crystal; space group; method; result
CaYAlO4; I4mm; ML-r²SCAN; first-moment Debye temperature 710 K
Fm-3m Pt(100) on Pm-3m ThRh3(100); -; ML-r2SCAN+rVV10; V_CPD 1.2 eV